Source of all values: a machine-learned model estimating the named method's output, not calculations or measurements. Some random noise has been added.

In surrogate r2SCAN, the segregation energy (final minus initial energy as the dopant leaves the semiconductor interior for the best interface site) associated with interstitial Mn at the junction of Lu and SiGe(001) (remark: an idealized interface) is -1.7 eV.
The short answer is that the surrogate r2SCAN minimum segregation energy (interface minus semiconductor interior, at the most favourable site) for substitutional P on the Si site at the buried interface of amorphous Ga2O3-covered Si(001) (remark: an idealized interface; a learned potential made the glass) is about -0.7 eV.
System: the Be_Ge substitutional defect at an interface site in the CoSi (FeSi type)/Ge(001) stack (remark: an idealized interface); functional: surrogate r2SCAN; bulk-to-interface transfer energy (dopant energy at the best interface site minus that in the semiconductor): -0.8 eV.
Q: What is the surrogate r2SCAN segregation energy per atom (most stable interface position minus a position inside the semiconductor) for C at a site normally held by Si at the interface of SiGe(110) with an overlayer of LaSi2 (remark: an idealized interface)? A: about -1.0 eV.
Result for Y on Si(110) with the Pt interstitial at the interface (remark: an idealized interface), surrogate r2SCAN level, minimum segregation energy (interface minus semiconductor interior, at the most favourable site): about -3.2 eV.
Evaluating the interfacial segregation energy for B at an interstitial site located at the SiGe(001)/amorphous Nb0.9Ti0.1O2.45 boundary (remark: an idealized interface; a learned potential made the glass) with surrogate r2SCAN gives about -3.6 eV.
